According to ML-r²SCAN and r²SCAN+rVV10, SbCl5 (space group C2/c, No. 15) has a static dielectric constant of 5.32.

According to ML-DFT-r2SCAN, NaHfO(AsO4) (space group C2/c) has an electronic permittivity of 3.22.